Please note that all values here are machine-learned estimates of the indicated method's results, not actual calculations or measurements. Some random noise has been added.

Method: ML-estimated HSE06; property: pair binding energy (energy of the isolated neutral defects minus that of the neutral pair); structure: the first-neighbour pair formed by Ta occupying one Ti site and the W_Sr substitutional defect in tetragonal SrTiO3; value: 0.1 eV.
In the case of an interstitial Nb atom as a nearest neighbour of Cu at an interstitial site in LaAlO3 (R-3c) (remark: all defects neutral), the binding energy from ML-estimated HSE06 is 0.4 eV.
At the ML-estimated HSE06 level, the defect-pair binding energy (all species neutral, positive for attraction) for the Br_N substitutional defect adjacent to the Hf interstitial in GaN (P63mc) is -0.92 eV.
For the V_O defect adjacent to Cd on the Ce sublattice in CeO2 (Fm-3m) (remark: all defects neutral), we find the ML-estimated HSE06 defect-defect binding energy to be about 2.95 eV.
The ML-estimated HSE06 functional places the defect binding energy (pair and separate parts all uncharged, positive means bound) for the first-neighbour pair formed by Br substituting for P and Li on the Ga sublattice in GaP (F-43m) at about 3.3 eV.
Using ML-estimated HSE06, we find that the neutral binding energy (referenced to the two isolated neutral defects, positive if pairing is favoured) for interstitial vanadium directly beside substitutional Fe on the Zr site in ZrO2 (P21/c) is 6.6 eV.
For the Cr interstitial next to the O monovacancy in wurtzite BeO (remark: all defects neutral), the pairwise binding energy expected from ML-estimated HSE06 is about 3.0 eV.
